monoclinic Sr2MgSi2O7 (space group C2/m) was studied in ML-HSEsol, where its predicted energy band gap equals 6.30 eV.